Predictions of a model fitted to DFT for materials that may not exist (not simulated directly).

Nb(110) bonded to YF₃(010)
functional: ML-r2SCAN+rVV10
remark: this method failed a lab check
work of separation: 0.65 J m⁻²